The numbers that follow are not calculations or measurements: all are machine-learned estimates of what the specified method would give. Some random noise has been added.

Density functional theory with ML-estimated HSE06 puts the binding energy (neutral defects, positive means attraction) for the Ag–Cu complex (AgSi–CuSi) in zinc-blende Si$_{0.5}$Ge$_{0.5}$ (ordered alloy structure) at 0.4 eV.
The interfacial work of separation (both surfaces relaxed, impurity retained by the one that binds it more strongly) that ML-estimated r2SCAN assigns to Al-ended V2AlC(0001) (211 MAX structure) covered first with 1 ML of Cl and then with Sn(100) (remark: not checked against measurements) is 0.1 J m-2.
The ML-estimated HSE06 Eb (positive if bound) for neutral pair from neutral constituents for the Ga_Ge-Se_Ge complex in α-Ge is 1.66 eV.
When an overlayer of Al(111) on SnO2(110) (rutile structure) with N at 4.7 atoms per nm² at the buried interface (remark: not checked against measurements) is treated with ML-estimated r2SCAN, the work of adhesion (energy per area to part the interface into relaxed surfaces, leaving the impurity where the energy is lower) is 1.9 J m-2.
Entry for an adsorbed Pt atom directly beside a single Ag adatom in ML WSe2: ML-estimated HSE06 binding energy (energy released when two neutral defects form a neutral pair) = 1.1 eV.
In the case of La on C's site next to interstitial O in C (Fd-3m), the E_bind for neutral defects (positive means attraction) from ML-estimated HSE06 is about 2.62 eV.
Our ML-estimated HSE06 estimate of the pair binding energy (positive if bound) for neutral defects for Mo on Ga's site next to interstitial Al in CuAu-I ordered InGaAs2 (P-4m2, an ordered alloy) is 0.7 eV.
The ML-estimated HSE06 functional places the pair binding energy (energy cost of separating the pair) for neutral pair from neutral constituents for Sn on Si's site next to vanadium on Ge's site in zinc-blende SiGe (F-43m, an ordered alloy) at 0.7 eV.
Here the relaxed work of separation for the Sb(0001)/TiO2(110) (rutile structure) junction incorporating 9.4 atoms/nm² of Al (remark: not checked against measurements) is given by ML-estimated r2SCAN as about 0.7 J m-2.
Question: For the interface between Bi(0001) and Al-ended Nb2AlC(0001) (211 MAX structure) containing Cl at a coverage of 1.86 ML (remark: this method has passed no lab check, and failed one on pairs that react), what is the relaxed adhesion energy (work per area to split the interface, minimized over which surface keeps the impurity) in ML-estimated r2SCAN+rVV10? Answer: about 0.5 J m-2.
The work of separation (relaxed, with the impurity staying on whichever surface gives the lower energy) that ML-estimated r2SCAN+rVV10 assigns to the Mo(110)-on-CaO(110) (rock salt structure) interface carrying F at 12.4 atoms per nm² (remark: this method failed a lab check: a work of adhesion's change between two substrates) is 1.6 J m-2.
The ML-estimated r2SCAN functional places the segregation energy (dopant energy at the best interface site minus that inside the semiconductor) for V3Ge on Si(100) with S on the Si sublattice at the interface (remark: an idealized interface) at -2.0 eV.
If you need the stepwise interstitial binding energy for the complex formed when one W atom in an interstitial position joins a dopant-vacancy complex of composition AsV in Si-I (remark: all defects neutral), ML-estimated HSE06 gives 3.26 eV.
Property: relaxed separation work (lower of the values for leaving the impurity on the film or on the substrate); system: the Ta(110)-on-BaO(110) (rock salt structure) interface carrying 4.6 atoms/nm² of N (remark: this method failed a lab check: a work of adhesion's change between two substrates); ML-estimated r2SCAN+rVV10 value: 1.74 J m-2.
